Surrogate-model predictions

With estimated r2SCAN+rVV10, we obtain for Li (111) [Im3̄m] on Na (111) [Im3̄m] a work of separation of 0.63 J/m².